The (211) surface of Tm3Sc5O12 [Ia-3d] was studied in ML-r²SCAN, where its surface energy equals 1.59 J/m2. The (001) facet of triclinic AlCu6Sc2 [P1, #1] was studied in ML-r²SCAN, where its surface energy equals 1.59 J/m2. The (10-15) facet of hexagonal W2Ta2TiB4C3 [P-6m2, #187] was studied in ML-GGA-PBEsol, where its surface energy equals 3.66 J/m2. Within ML-r²SCAN, the (20-1) surface of Cs2Tl3F5 [C2/m] is found to have a surface energy of 0.13 J/m2. Within ML-r2SCAN+rVV10, the (001) facet of orthorhombic Rh2PdRb2S4 [Fmmm, #69] is found to have a surface energy of 0.26 J/m2. The (221) facet of monoclinic Pt2PdSr8 [P2/m, #10] was studied in ML-r²SCAN, where its surface energy equals 0.44 J/m2. The (010) surface of CrRuPt [Cmcm] was studied in ML-r²SCAN, where its surface energy equals 1.94 J/m2. The (010) facet of monoclinic NbAlSr2O6 [P21/c, #14] was studied in ML-r²SCAN, where its surface energy equals 1.43 J/m2.